Estimated by a model fitted to DFT

crystal  symmetry  system  theory  binding energy (positive if they attract) (Te_O(+2) + Li_i(+1) → Te_O–Li_i(+3)) [eV]
monoclinic hafnium(IV) oxide  P21/c  Te substituting for O complexed with Li in an interstitial position  ML-estimated HSE06  -0.02